| formula | functional | remark | formation energy per atom [eV atom⁻¹] |
|---|---|---|---|
| amorphous Hf66Sc34 oxide | ML-r2SCAN+rVV10 | a learned potential made the glass | -3.77 |
| amorphous P55Te41S4 | ML-r2SCAN+rVV10 | a learned potential made the glass | 0.17 |
| amorphous Se$_{52}$Ge$_{30}$As$_{18}$ | ML-r2SCAN+rVV10 | a learned potential made the glass | -0.12 |
| amorphous W57Si43 | ML-r2SCAN meta-GGA | a learned potential made the glass | 0.11 |
| amorphous MgO–La$_2$O$_3$–GeO$_2$ (48.5 mol% MgO, 18.3 mol% La$_2$O$_3$, 33.1 mol% GeO$_2$) | ML-r2SCAN+rVV10 | a learned potential made the glass | -2.86 |
| amorphous Ta$_2$O$_5$–HfO$_2$–ZrO$_2$–TiO$_2$ (44.9 mol% Ta$_2$O$_5$, 33.3 mol% HfO$_2$, 11.6 mol% ZrO$_2$, 10.1 mol% TiO$_2$) | ML-r2SCAN+rVV10 | a learned potential made the glass | -3.24 |
| amorphous C62Si28B10 at 2.629 g/cm³ | ML-r2SCAN+rVV10 | a learned potential made the glass | 0.42 |
| amorphous Ti$_{0.35}$Si$_{0.33}$La$_{0.32}$O$_{1.1}$N$_{0.49}$ | ML-r2SCAN+rVV10 | a learned potential made the glass | -2.79 |
| amorphous Pb$_{70}$Sn$_{27}$Y$_3$ | ML-r2SCAN+rVV10 | a learned potential made the glass | -0.02 |
| amorphous In$_2$O$_3$-Nb$_2$O$_5$-Bi$_2$O$_3$ (molar ratio 79:15:6) | ML-r2SCAN+rVV10 | a learned potential made the glass | -1.99 |
| amorphous Zr$_{38}$Se$_{36}$Te$_{17}$Ga$_9$ | ML-r2SCAN+rVV10 | a learned potential made the glass | -0.94 |
| amorphous Ni$_{55}$B$_{30}$Fe$_{15}$ | ML-r2SCAN meta-GGA | a learned potential made the glass | -0.10 |